Values estimated by a neural network (not calculations).

At the ML-r2SCAN+rVV10 level, Y0.43Si0.38Al0.19Ox glass (remark: a learned potential made the glass) shows a formation energy of -3.4 eV/atom. According to ML-r2SCAN+rVV10, non-crystalline Ti-Hf-Zr-O (cation ratio Ti:Hf:Zr = 62:26:12) (remark: a learned potential made the glass) has a formation energy of -3.5 eV/atom. According to ML-r2SCAN+rVV10, amorphous Hf42Ga34Sn19Zn5 oxide (remark: a learned potential made the glass) has a formation energy of -2.7 eV/atom. According to ML-r2SCAN+rVV10, glassy Hf0.58Y0.27Zr0.15O1.86 (remark: a learned potential made the glass) has a formation energy of -3.8 eV/atom. According to ML-r2SCAN+rVV10, glassy In0.18Sb0.5Se0.32 (remark: a learned potential made the glass) has a formation energy of -0.2 eV/atom. At the ML-r2SCAN+rVV10 level, amorphous Nb42Ge29Ti29 oxide (remark: a learned potential made the glass) shows a formation energy of -2.6 eV/atom. At the ML-r2SCAN+rVV10 level, glassy silicon-hydrogen (54 at.% Si and 46 at.% H, density 1.983 g/cm³) (remark: a learned potential made the glass) shows a formation energy of 0.2 eV/atom. According to ML-r2SCAN+rVV10, glassy Ni0.62H0.38 (density 1.991 g/cm³) (remark: a learned potential made the glass) has a formation energy of 0.1 eV/atom. At the ML-r2SCAN+rVV10 level, glassy Si0.66Al0.28Y0.06O1.83 (remark: a learned potential made the glass) shows a formation energy of -3.1 eV/atom. At the ML-r2SCAN meta-GGA level, non-crystalline Co0.7Fe0.03B0.27 (remark: a learned potential made the glass) shows a formation energy of 0.0 eV/atom. According to ML-r2SCAN+rVV10, amorphous Si50Pt31Fe9O10 at 1.579 g/cm³ (remark: a learned potential made the glass) has a formation energy of -0.5 eV/atom. According to ML-r2SCAN meta-GGA, non-crystalline Fe0.64Ta0.17Co0.07B0.12 (remark: a learned potential made the glass) has a formation energy of 0.1 eV/atom. According to ML-r2SCAN+rVV10, glassy Mg0.51Te0.45Ga0.04O1.47 (remark: a learned potential made the glass) has a formation energy of -2.0 eV/atom. According to ML-r2SCAN+rVV10, amorphous In82W10Si8 oxide (remark: a learned potential made the glass) has a formation energy of -2.0 eV/atom. At the ML-r2SCAN+rVV10 level, amorphous Mg38Hf35La27 oxide (remark: a learned potential made the glass) shows a formation energy of -3.5 eV/atom. According to ML-r2SCAN+rVV10, glassy silicon-boron-carbon-hydrogen (40 at.% Si, 30 at.% B, 14 at.% C and 16 at.% H, density 2.463 g/cm³) (remark: a learned potential made the glass) has a formation energy of 0.2 eV/atom. According to ML-r2SCAN+rVV10, glassy Ge0.17As0.17P0.1Se0.56 (remark: a learned potential made the glass) has a formation energy of -0.1 eV/atom. At the ML-r2SCAN+rVV10 level, glassy magnesium aluminum lead oxynitride (Al/(Mg+Al+Pb) = 0.4, Pb/(Mg+Al+Pb) = 0.12, N/(N+O) = 0.41) (remark: a learned potential made the glass) shows a formation energy of -2.1 eV/atom. At the ML-r2SCAN+rVV10 level, glassy La0.53Zr0.31Hf0.16O1.74 (remark: a learned potential made the glass) shows a formation energy of -3.7 eV/atom. At the ML-r2SCAN+rVV10 level, glassy Zn0.71In0.17Ta0.12O1.26 (remark: a learned potential made the glass) shows a formation energy of -1.9 eV/atom. At the ML-r2SCAN+rVV10 level, glassy Zn0.16Ge0.43S0.41 (remark: a learned potential made the glass) shows a formation energy of -0.2 eV/atom. According to ML-r2SCAN meta-GGA, non-crystalline Fe0.53Ta0.17Zr0.09B0.21 (remark: a learned potential made the glass) has a formation energy of 0.0 eV/atom. According to ML-r2SCAN+rVV10, glassy hafnium aluminum oxynitride (Al/(Hf+Al) = 0.29, N/(N+O) = 0.12) (remark: a learned potential made the glass) has a formation energy of -3.3 eV/atom. According to ML-r2SCAN+rVV10, glassy silicon zirconium boron calcium oxynitride (Zr/(Si+Zr+B+Ca) = 0.07, Ca/(Si+Zr+B+Ca) = 0.06, B/(Si+Zr+B+Ca) = 0.05, N/(N+O) = 0.93) (remark: a learned potential made the glass) has a formation energy of -1.3 eV/atom. According to ML-r2SCAN+rVV10, glassy Zr0.56Zn0.44O1.56 (remark: a learned potential made the glass) has a formation energy of -2.9 eV/atom. At the ML-r2SCAN+rVV10 level, amorphous Si55Hf45 oxynitride with 19% N (remark: a learned potential made the glass) shows a formation energy of -2.9 eV/atom. According to ML-r2SCAN meta-GGA, non-crystalline Co0.77Ta0.08B0.15 (remark: a learned potential made the glass) has a formation energy of 0.0 eV/atom. At the ML-r2SCAN+rVV10 level, non-crystalline Si-La-Ba-O (cation ratio Si:La:Ba = 88:8:4) (remark: a learned potential made the glass) shows a formation energy of -3.1 eV/atom. At the ML-r2SCAN+rVV10 level, amorphous Al45Si34Pb21 oxide (remark: a learned potential made the glass) shows a formation energy of -2.8 eV/atom. At the ML-r2SCAN+rVV10 level, glassy Si0.47Sn0.36Al0.17O1.92 (remark: a learned potential made the glass) shows a formation energy of -2.5 eV/atom. At the ML-r2SCAN+rVV10 level, glassy Ta0.57C0.12H0.31 (density 1.583 g/cm³) (remark: a learned potential made the glass) shows a formation energy of -0.1 eV/atom. According to ML-r2SCAN+rVV10, amorphous Ge77B23 oxide (remark: a learned potential made the glass) has a formation energy of -1.9 eV/atom.